Surrogate-model predictions

1. BaO2(001) [I4/mmm]/CoCr2O4(100) [Fd-3m]: surrogate r²SCAN+rVV10 work of separation 0.85 J/m²